Surrogate-model predictions

Q: What does ML-predicted HSE06 give for Be on Zn's site next to interstitial H in cubic ZnS?
A: The binding energy (positive if they attract) (Be_Zn(0) + H_i(-1) → Be_Zn–H_i(-1)) is 0.37 eV.

Task: estimate the ML-r2SCAN result for interstitial W diffusion in LaAlO3 (space group R-3c) (rhombohedral, charge +4).
Answer: hopping barrier for long-range diffusion 2.53 eV

Q: What does estimated HSE06 give for one Ta atom in place of a host Al atom and Ba occupying one Al site on neighbouring sites in zinc-blende AlAs?
A: The association energy for Ba_Al(-1) + Ta_Al(0) → Ba_Al–Ta_Al(-1) is 0.15 eV.

Q: What does ML-estimated HSE06 give for Be on Ga's site next to Ti on Ga's site in ZB GaAs (remark: shallow levels aren't counted)?
A: The distance of the 0/-1 level below the conduction band is 0.41 eV.